Neural-network predictions for materials that may not exist (not simulated directly).

| compound | method | remark | electron barrier from the first layer into the second [eV] |
|---|---|---|---|
| In0.6875Ga0.3125P/In0.625Ga0.375As heterojunction on a (001) In0.25Al0.75As substrate | ML-HSE06 with spin–orbit coupling | this method failed a lab check | -0.47 |
| ZnS/Si0.96875Ge0.03125 on GaAs(110) | ML-HSE06 with spin–orbit coupling | this method failed a lab check | -0.18 |
| Al0.25Ga0.75Sb/InAs0.1875P0.8125 heterojunction on a (001) GaSb substrate | ML-HSE06 with spin–orbit coupling | this method failed a lab check | -0.73 |
| In0.5625Ga0.4375As/GaAs0.3125P0.1875Sb0.5 heterojunction on a (001) InP substrate | ML-HSE06 with spin–orbit coupling | this method failed a lab check | 0.57 |